Provenance: each value below was estimated by a machine-learned model emulating the named method, and none was calculated or measured. Some random noise has been added.

According to ML-predicted HSE06, the binding energy of the complex (positive means attraction) for neutral pair from neutral constituents for Li<sub>Si</sub>-Co<sub>Si</sub> in Si equals 1.7 eV.
The table lists the ML-predicted HSE06 complex binding energy (isolated defects minus complex) for neutral defects for the B-Br pair (B_Ge–Br_Ge) in Ge as about 0.93 eV.
If you need the total binding energy (neutral cluster relative to all its separate neutral parts, positive if bound) for a complex of one vacancy and three Ge and one N on adjoining lattice sites in silicon-I, ML-predicted HSE06 gives about 4.0 eV.
For the P2BV cluster in diamond cubic Si (Fd-3m) (remark: all defects neutral), the overall binding energy expected from ML-predicted HSE06 is 3.95 eV.
ML-predicted HSE06 predicts the E_bind for neutral pair from neutral constituents (> 0 is attractive) for a S–Mn defect pair (S_Ge–Mn_Si) in zinc-blende Si0.5Ge0.5 (an ordered alloy) to be 2.4 eV.
The ML-predicted HSE06 number for the complex binding energy (neutral defects, energy released on pairing) of the Na_Ge–Ti_Ge center in Ge is 2.0 eV.
Density functional theory with ML-predicted HSE06 puts the stepwise interstitial binding energy for a dopant-vacancy complex of composition GaV in Si-I after capturing a single Ni interstitial (remark: all defects neutral) at 2.97 eV.
The ML-predicted HSE06 value of the Eb (neutral pair from neutral constituents, energy released on pairing) for the Ru(Ge)–Ni(i) pair in zinc-blende Si0.5Ge0.5 (F-43m, compositionally ordered alloy) is 1.5 eV.
For reference, the ML-predicted HSE06 complex binding energy (neutral pair from neutral constituents, energy cost of separating the pair) for a vacancy of Ge next to Sr on Si's site in zinc-blende SiGe (F-43m, an ordered alloy) is 2.9 eV.
The ML-predicted HSE06 data give the capture energy (drop in energy on adding one neutral interstitial to the neutral cluster) for interstitial vanadium added to a vacant site bordered by four In in substitutional positions in Ge as about 1.8 eV.
Question: For a vacant site bordered by one Mg and three Sb in substitutional positions in diamond-cubic Ge (Fd-3m), what is the total complex binding energy (summed formation energies of the neutral constituents minus that of the neutral cluster) in ML-predicted HSE06? Answer: 6.3 eV.
The binding energy of the added interstitial obtained with ML-predicted HSE06 for the Mo_i defect bound to a dopant-vacancy complex of composition Sb2V in diamond cubic Si (Fd-3m) (remark: all defects neutral) is 2.5 eV.
In ML-predicted HSE06, the binding energy Eb (> 0 is attractive) for neutral pair from neutral constituents associated with the Liᵢ–Pt(Si) center in Si-I is about 1.3 eV.
The trap binding energy (last interstitial only, all species neutral, positive if trapped) obtained with ML-predicted HSE06 for the complex formed when an interstitial Pd atom joins the SnV complex in diamond-cubic Ge (Fd-3m) is 2.6 eV.
The ML-predicted HSE06 data give the binding energy of the complex (energy cost of separating the pair) for neutral pair from neutral constituents for a magnesium–oxygen defect pair (Mg$_\text{Ge}$–O$_\text{i}$) in germanium as 1.3 eV.
